Machine-learning estimates, not calculations

We ran surrogate HSE06 on Zn replacing a La atom beside substitutional Ga on the Al sublattice in rhombohedral LaAlO3 (R-3c) (remark: shallow levels aren't counted) and found that its transition level above valence band (+2/+1) is 0.22 eV. When Mg replacing a Hf atom next to a Be_i interstitial in monoclinic HfO2 (P21/c) is calculated with estimated HSE06, the association energy for Mg_Hf(0) + Be_i(+2) → Mg_Hf–Be_i(+2) is 0.6 eV. When boron substituting for aluminum paired with zinc substituting for aluminum in α-Al2O3 is calculated with estimated HSE06, the neutral binding energy is 0.65 eV. We ran ML-HSE06 on vacancy-assisted Cd on Si sites (with V_Si) with charge 0 in SiC (P63mc) (4H) and found that its rate-limiting migration barrier is 5.38 eV. We ran ML-predicted HSE06 on Be on Ti's site next to C on O's site in rutile TiO2 (P42/mnm) (remark: shallow levels aren't counted) and found that its transition level above valence band (+4/+2) is 2.2 eV. When the first-neighbour pair formed by the Ca-on-Cu substitution and Si occupying one O site in cuprite Cu2O is calculated with surrogate HSE06 (remark: shallow levels aren't counted), the +2/+1 charge-state transition energy above the VBM is 0.11 eV. When Li occupying one In site paired with the Na_Zn substitutional defect at nearest-neighbour distance in InGaZnO4 (P2/m) (an ordered alloy) is calculated with estimated HSE06, the binding energy (positive if they attract) (Li_In(-1) + Na_Zn(-1) → Li_In–Na_Zn(-2)) is 0.01 eV. We ran ML-estimated HSE06 on La on Si's site next to P on N's site in β-Si3N4 (remark: shallow levels aren't counted) and found that its (+4/+3) level measured from the valence band maximum is 0.23 eV. When interstitial Cr with charge +3 in InP (F-43m) (zinc-blende) is calculated with ML-HSE06, the hopping barrier for long-range diffusion is 1.5 eV. We ran surrogate HSE06 on one Fe atom in place of a host Hf atom paired with the Se-on-O substitution at nearest-neighbour distance in HfZrO4 (Pc) (an ordered alloy) (remark: shallow levels aren't counted) and found that its depth of the +5/+4 level below the CBM is 4.8 eV. We ran ML-predicted r2SCAN on Nb hopping via vacancies in ZnO (P63mc) (wurtzite, on Zn's site, paired with a vacancy of Zn, charge +1) and found that its migration barrier is 1.72 eV. When C at a site normally held by O paired with an extra F atom between lattice sites at nearest-neighbour distance in cubic Sc2O3 (Ia-3) is calculated with ML-predicted HSE06, the binding energy (positive if they attract) (between neutral defects) is 3.53 eV. We ran ML-HSE06 on the interstitial Ni atom in the +3 charge state in wurtzite GaN and found that its migration energy is 1.45 eV. When the Ti_Ga-V_As complex in zinc-blende GaAs is calculated with surrogate HSE06, the binding energy (positive if they attract) (between neutral defects) is 0.99 eV. When Li on Sn's site next to interstitial vanadium (V, which isn't a vacancy) in rutile SnO2 (P42/mnm) is calculated with ML-HSE06 (remark: shallow levels aren't counted), the ε(+/0) − Ev is 1.46 eV. We ran ML-estimated HSE06 on N(i) with charge 0 in Ga2O3 (β-phase) and found that its energy barrier for diffusion (excluding formation) is 1.27 eV.